ML estimates for possibly hypothetical materials (not simulated directly).

a film of Zr5Si3 on GaN(10-10) was studied in ML-r2SCAN with HSE06 band edges (remark: this method failed a lab check), where its n-type barrier height equals 0.80 eV.